## Ti3CoZr2 (#65)
ML-r²SCAN results
ε′(633 nm): -1.3

## C12H10CrN2La6 (C2/c)
ML-r2SCAN+rVV10 results
C66: 33.5 GPa